# Surrogate-model predictions (not calculations)

formula & space group & case & theory & remark & E(+/0) - E_VBM [eV] \\
\hline
Na4UO5 & I4/m & interstitial O & ML-r2SCAN with HSE06 band edges & further charges may be stable & 0.8 \\
CaMg2As2 & P-3m1 & Al on Mg's site & ML-DD-RSH-CAM & further charges may be stable & 2.1 \\
Na2CN2 & I4/mmm, tetragonal & Na interstitial (Na_i) & ML-DD-RSH-CAM & further charges may be stable & 5.5 \\
BiI3 & R-3, rhombohedral & Te incorporated on the I sublattice (TeI) & ML-HSE06 & further charges may be stable & 0.8 \\
P2O5 & Pmmn & interstitial H & ML-HSE06 & further charges may be stable & 4.6 \\
LaBiO2I2 & P4mm, tetragonal & La-on-Bi antisite defect (LaBi) & ML-r2SCAN with HSE06 band edges & further charges may be stable & 0.1 \\
TeSe2 & R-3m, rhombohedral & H at an interstitial site (H_i) & ML-r2SCAN+rVV10 with HSE06 band edges & further charges may be stable & 0.4 \\
BaGaF5 & P2_12_12_1, orthorhombic & Sn incorporated on the Ga sublattice (SnGa) & ML-r2SCAN with HSE06 band edges & further charges may be stable & 6.0 \\
Ba2Mg2SiGeS4O4 & P21/m & Fe on Mg's site & ML-r2SCAN+rVV10 with HSE06 band edges & further charges may be stable & 1.5 \\
YScO2Se & P2_1/m, monoclinic & vacant O site (VO) & ML-r2SCAN with HSE06 band edges & further charges may be stable & 2.3 \\
NbS3 & P21/c & interstitial H & ML-r2SCAN+rVV10 with HSE06 band edges & further charges may be stable & 0.4 \\
Mg2Si5C5O4 & P3m1, trigonal & O interstitial (O_i) & ML-DD-RSH-CAM & further charges may be stable & 0.6 \\